Estimated by a model fitted to DFT

formula & theory & remark & interface separation energy [J/m2] \\
\hline
YSi(010) on top of Ti$_6$Ge$_5$(011) & ML-r2SCAN+rVV10 & - & 2.18 \\
AlB$_2$(0001) on top of c-BN(110) & ML-r2SCAN+rVV10 & this method failed a lab check: work of separation & 1.51 \\
YCu$_5$(0001) on top of Ba$_2$ZnN$_2$(001) & ML-r2SCAN+rVV10 & this method failed a lab check: work of separation & 1.47 \\
cubic CdS(100) on top of YCuO$_2$(11-20) & ML-r2SCAN+rVV10 & - & 1.04 \\